Compound, Symmetry, Theory, Ionization energy [eV]
BiIn2O3ClF2(110), #57, ML-r2SCAN+rVV10, 7.4
Y2ZnSe4(101), #62, ML-r2SCAN+rVV10, 5.6